Approximate values: calculated results with some random noise added.

Q: What is the approximate DFT-r2SCAN energy barrier for three-dimensional migration for Hf hopping between interstitial positions in GaAs (gallium arsenide) (F4̄3m, No. 216, zinc-blende, q=+2, unpaired electrons: 2) (remark: The search reached its limit of time before it had tried every likely hop, so a lower path is likelier than usual; If the spin changes on the way, to 0 unpaired electrons, the barrier in r2SCAN could be as low as 0.98 eV; If the spin changes on the way, to 0 unpaired electrons, the barrier in HSE06 could be as low as 1.01 eV)? A: 1.69 eV.
[approximate DFT-HSE06] The energy barrier for three-dimensional migration for diffusion of Ge-site C via Ge vacancies in Ge (germanium) (Fd3̄m, No. 227, diamond-cubic, q=-2) is 2.57 eV.
The approximate DFT-HSE06 data give the energy barrier for three-dimensional migration for Sb hopping between interstitial positions in Sc₂O₃ (scandium oxide) (Ia3̄, No. 206, bixbyite, q=+5) (remark: r2SCAN's barrier changed by +0.54 eV from the smaller supercell to the larger, so it may not be converged in the cell's size) as about 3.3 eV.
For a system consisting of Mg migration by the interstitial mechanism in ZnSe (F-43m, zinc-blende, charge +2), the approximate DFT-HSE06 energy barrier for three-dimensional migration is about 1.4 eV.
Applied to Sn migration by the interstitial mechanism in WSe2 (P63/mmc, bulk 2H, charge +2) (remark: r2SCAN's barrier changed by -0.26 eV from the smaller supercell to the larger, so it may not be converged in the cell's size), approximate DFT-HSE06 gives the migration energy barrier Em parallel to the (0 0 1) plane as about 1.48 eV.
Density functional theory with approximate DFT-HSE06 puts the migration energy barrier Em parallel to the (0 0 1) plane for B migration by the vacancy mechanism in SiC (P63mc, 4H, on C's site, paired with a vacancy of C, charge -1) at about 3.91 eV.
In the approximate DFT-r2SCAN description of Ca migration by the vacancy mechanism in GaAs (F-43m, zinc-blende, on Ga's site, paired with a vacancy of Ga, charge -4) (remark: The guest and the vacancy have formal charges of one sign, so they may repel, and be kept together only by the definition; The r2SCAN search in 216 sites also met a path whose top is at only about 1.9 eV; The lowest form's or the saddle's largest moves, in the smaller cell and then in HSE06, add up to over 0.8 Å, so HSE06's value is less sure), the energy barrier for three-dimensional migration is 2.18 eV.
With approximate DFT-r2SCAN, the migration energy barrier along the [1 0 0] direction for Mo hopping between interstitial positions in SnO₂ (tin dioxide) (P4₂/mnm, No. 136, rutile, q=+3, unpaired electrons: 3) (remark: At the lowest form or the saddle a carrier is only weakly bound, and spreads over much of the supercell; If the spin changes on the way, to 1 unpaired electrons, the barrier in r2SCAN could be as low as 1.38 eV; If the spin changes on the way, to 1 unpaired electrons, the barrier in HSE06 could be as low as 1.51 eV) is 1.81 eV.
For the energy barrier for three-dimensional migration for W hopping between interstitial positions in Sc₂O₃ (scandium oxide) (Ia3̄, No. 206, bixbyite, q=+2, unpaired electrons: 2), the approximate DFT-HSE06 value is 2.29 eV.
Property: energy barrier for three-dimensional migration; system: Sb hopping between interstitial positions in Y₂O₃ (yttrium oxide) (Ia3̄, No. 206, bixbyite, q=+5) (remark: r2SCAN's barrier changed by -0.42 eV from the smaller supercell to the larger, so it may not be converged in the cell's size; In r2SCAN a form with the displaced host atom further from the guest, or the host further rearranged, lies up to 0.3 eV below the lowest compact form); approximate DFT-HSE06 value: 1.78 eV.
For the migration energy barrier Em parallel to the (0 0 1) plane for Li hopping between interstitial positions in WS₂ (tungsten disulfide) (P6₃/mmc, No. 194, bulk 2H, q=+1), the approximate DFT-HSE06 value is 0.00 eV.
The entry for He hopping between interstitial positions in LaAlO₃ (lanthanum aluminate) (R3̄c, No. 167, rhombohedral, q=0) records the approximate DFT-HSE06 energy barrier for three-dimensional migration as 1.5 eV.
Approximate DFT-HSE06 | P migration by the interstitial mechanism in BN (P63/mmc, hexagonal, charge +1, unpaired electrons: 2) | migration energy barrier Em parallel to the (0 0 1) plane | about 0.37 eV
For reference, the approximate DFT-HSE06 migration energy barrier along the [0 0 1] direction for P hopping between interstitial positions in SiO₂ (silica) (P3₂21, No. 154, α-quartz, q=+1) (remark: The lowest form's or the saddle's largest moves, in the smaller cell and then in HSE06, add up to over 0.8 Å, so HSE06's value is less sure) is 1.1 eV.
For Be hopping between interstitial positions in HfO₂ (hafnium oxide) (P2₁/c, No. 14, monoclinic, q=+2), we find the approximate DFT-HSE06 migration energy barrier along the [0 0 1] direction to be 0.4 eV.
